Estimates, from a fitted model

ML-estimated cell parameter c [Å]:
Ce2HoIr2 [I4/mmm] is 9.39
Y0.75Lu0.25MnO3 [P63cm] is 11.83
Gd0.59Y0.41PtMg [P-62m] is 4.820
TaMnSn [P63/mmc] is 5.49
ErP2Cu2 [I4/mmm] is 8.90
CsK2PdF5 [P4/mbm] is 6.23
Gd3NiGaO7 [P63] is 6.50
Gd2Ga3Au [P63/mmc] is 7.88
Zn2Ni21Br20 [I4/mmm] is 9.94
TlSe2 [P4/nmm] is 7.47
GdFe1.41Co0.59Si2 [I4/mmm] is 10.93
Mn1.96Zn0.04FeMoO6 [R3] is 14.80
Pr2SnC [P63/mmc] is 12.54
LuAu2 [P63/mmc] is 8.13
Ce2ZnGe2 [P4/mbm] is 5.49
Ba0.97Ca0.03Ti0.89Sn0.11O3 [P4mm] is 6.35
Zr2Ge [I4/mcm] is 5.48
La4Sn2S3O7 [I41/amd] is 12.27
LiBrO3 [P31] is 6.01
Ti3Pd3OF20 [P63/m] is 11.85
KNiI3 [P63/mmc] is 8.55
TmNiAs2 [I4/mmm] is 10.00
K2PdBr1.5Cl2.5 [P4/mmm] is 4.118
EuH2CO3 [R-3] is 8.23